Estimates, from a fitted model

For each compound: ML-estimated characteristic Debye temperature [K]; ML-estimated polycrystalline shear modulus [GPa]; ML-estimated melting point T_m [K]; ML-estimated room-temperature thermal conductivity [W/(m K)]
O1 Pd1 Tb4: 215 31.9 1538 2.11
Pt2 Ru1 Ti1: 387 149 2187 37.4
LuAuMn4: 291 59 1598 4.66
Na3 O6 Sb1 Zn2: 477 55 1557 2.68
Os3P0.95Ge0.05: 313 127 2108 11.1
Sr2CuTe0.2Mo0.8O6: 384 53 1748 2.07
C1 Cd1 Pt3: 225 61 1393 15.2
K2MnCl4: 237 11.1 845 1.32